Estimated by a model fitted to DFT

| crystal | system | method | remark | result |
|---|---|---|---|---|
| hexagonal BN | antimony atom occupying a boron lattice site adjacent to a silicon atom occupying a boron lattice site | ML-HSE06 | - | pairing energy for Sb_{B}⁺ + Si_{B}⁺ → (Sb_{B}–Si_{B})²⁺ (energy cost of separating the pair) -0.56 eV |
| m-HfO₂ | molybdenum atom occupying a hafnium lattice site adjacent to a phosphorus atom occupying a hafnium lattice site | estimated HSE06 | shallow levels aren't counted | (+/-) charge transition level below the CBM 1.66 eV |